Compound  Symmetry  Case  Method  Remark  Result
Na2GeO3  P212121  -  ML-HSE06  -  estimated electronic band gap 4.9 eV
Au  Fm3̄m  single scandium impurity atom  ML-r2SCAN  -  ΔH_sol (elemental solute reference) -2.5 eV
NbRh on 6H-SiC(0001)  -  -  ML-r²SCAN with HSE06 band edges  this method failed a lab check  Schottky barrier Φn 0.9 eV
Nb₆C₅ on top of Ga₂AsP(001)  -  -  ML-r2SCAN  -  interfacial energy σ 1.0 J m-2
TaN on top of a-HfSiO₄  -  -  ML-r2SCAN  a learned potential made the glass; this method failed a lab check  Φm,eff 4.2 eV
Pd₂WLu  Fm3̄m  -  ML-r2SCAN  -  G-modulus 34 GPa
C₈H₆ClZrO  P2₁/c  -  ML-r²SCAN+rVV10  -  hole effective mass 6 mₑ
Cu₂WS₄ (2L)  -  -  ML-r²SCAN+rVV10  this method failed a lab check  interfacial work of separation 0.27 J m-2